These notes report only estimates from a machine-learned model of what the named methods would give, not calculations or measurements. Some random noise has been added.

Using ML-estimated hybrid DFT (HSE06), we find that the binding energy of the complex (energy cost of separating the pair) for neutral pair from neutral constituents for a defect pair of Cu substituting for Ge and a Co interstitial defect in rutile germania is about 4.6 eV.
Using ML-estimated hybrid DFT (HSE06), we find that the Eb (energy cost of separating the pair) for neutral defects for the (Cr(Cd) + Mo(Cd)) complex in zinc blende cadmium telluride is 0.2 eV.
The pair binding energy for neutral pair from neutral constituents (> 0 is attractive) obtained with ML-estimated hybrid DFT (HSE06) for sulfur on the oxygen site next to silver on the silicon site in alpha-quartz SiO2 is 1.77 eV.
For a Cr_Al-Ag_i pair in AlAs, the pair binding energy for neutral pair from neutral constituents (energy released on pairing) expected from ML-estimated hybrid DFT (HSE06) is about 0.69 eV.
Density functional theory with ML-estimated hybrid DFT (HSE06) puts the binding energy E$_{b}$ (energy cost of separating the pair) for neutral pair from neutral constituents for Se replacing O neighboring interstitial Sc ($\mathrm{Se_{O}}$–$\mathrm{Sc_{i}}$) in rhombohedral AlLaO$_{3}$ at 1.3 eV.
Method: ML-estimated hybrid DFT (HSE06); property: binding energy (positive if they attract) (between neutral defects); structure: Se on O's site next to interstitial Au in ZrSiO4 (I41/amd); value: 0.5 eV.
Based on ML-estimated hybrid DFT (HSE06), the E_bind (positive if bound) for neutral pair from neutral constituents for cerium-site gallium adjacent to interstitial silver in ceria (CeO2) is estimated at about 2.27 eV.
Property: pair binding energy (> 0 is attractive) for neutral pair from neutral constituents; system: the (S_O–Nb_i) defect complex in hexagonal La2O3 (P-3m1); ML-estimated hybrid DFT (HSE06) value: about 0.69 eV.
The association energy (neutral pair from neutral constituents, positive means attraction) for As on O's site next to interstitial Fe in Cu2O (Pn-3m), according to ML-estimated hybrid DFT (HSE06), is 1.5 eV.
The ML-estimated hybrid DFT (HSE06) data give the pair binding energy for neutral pair from neutral constituents (> 0 is attractive) for v_S–Al_i in zinc-blende ZnS as 3.26 eV.
Modelling vanadium in an interstitial position paired with zirconium at a substitutional site in cubic diamond (carbon) with ML-estimated hybrid DFT (HSE06), one finds that the binding energy (positive if they attract) (between neutral defects) is 3.2 eV.
Using ML-estimated hybrid DFT (HSE06), we find that the E_bind for neutral pair from neutral constituents (positive if bound) for a complex of a substitutional La atom and an interstitial vanadium atom in diamond (C) is about 5.4 eV.
As for Au on Be's site next to Pd on Be's site in wurtzite BeO (P63mc), the E_b (neutral pair from neutral constituents, energy cost of separating the pair) with ML-estimated hybrid DFT (HSE06) comes out at 6.3 eV.
This section concerns a H–O defect pair (H_O–O_i) in rock salt magnesium oxide, whose E_bind (neutral pair from neutral constituents, positive if bound) in ML-estimated hybrid DFT (HSE06) is 4.2 eV.
With ML-estimated hybrid DFT (HSE06), the binding energy (positive if they attract) (between neutral defects) for the Te_O–Li_i complex in θ-Al2O3 is about -0.4 eV.
The ML-estimated hybrid DFT (HSE06) value of the binding energy (positive if they attract) (between neutral defects) for the Cu_{i}-Li_{i} associate in monoclinic ZrO2 is 0.51 eV.
In the case of substitutional chromium on the gallium site next to substitutional barium on the gallium site (CrGa–BaGa) in gallium nitride (GaN), the E$_b$ (neutral defects, positive means attraction) from ML-estimated hybrid DFT (HSE06) is 1.28 eV.
Q: What is the ML-estimated hybrid DFT (HSE06) binding energy of the complex (positive if bound) for neutral defects for the Va_Ge–Ga_Ge complex in α-quartz GeO₂ (P3₁21, #152)? A: 2.7 eV.
